crystal; method; remark; conduction-band edge of AlAs0.5Sb0.5 above that of In0.5625Al0.4375As0.5625P0.4375 [eV]
In0.5625Al0.4375As0.5625P0.4375/AlAsSb (Sb content 50%) heterojunction grown on InP(001); ML-HSE06+SOC; this method failed a lab check; 0.28